Li2Ti2O5 (space group Ccc2), at 300 K; ML-DFT (r2SCAN); lattice thermal conductivity without isotope scattering 5.6 W/m-K
In2SnSe4 (space group Fddd), at T = 300 K; ML-r²SCAN+rVV10; lattice thermal conductivity without isotope scattering 0.67 W/m-K
Fr2RaP2O6 (space group R-3m), at T = 300 K; ML-DFT (r2SCAN); lattice thermal conductivity without isotope scattering 0.97 W/m-K
BiPO4 (space group C2/c); ML-DFT (r2SCAN); mean κ_lat at room temperature with no phonon–isotope scattering (r2SCAN phonon BTE) 2.74 W/m-K
CdF2·2H2O (space group I-4m2), at 300 K; ML-DFT (r2SCAN); lattice thermal conductivity without isotope scattering 3.13 W/m-K
SrCdS2 (space group P63mc), at T = 300 K; ML-DFT (r2SCAN); lattice thermal conductivity without isotope scattering 2.95 W/m-K
CsNaThO3 (space group P-1), at T = 300 K; ML-DFT (r2SCAN); lattice thermal conductivity without isotope scattering 2.17 W/m-K
Ba2FeCo2TeN4O18 (space group C2/c), at 300 K; ML-r²SCAN+U; lattice thermal conductivity without isotope scattering 1.59 W/m-K